# Neural-network predictions

With ML-r²SCAN, we obtain for Ra3In2O5F2 (space group Cm) (remark: without LO-TO splitting) a highest optical phonon frequency at Γ of 616 cm⁻¹.
With ML-r2SCAN+U, we obtain for Al2NiO5 (space group #63) (remark: without LO-TO splitting) a highest optical phonon frequency at Γ of 882 cm⁻¹.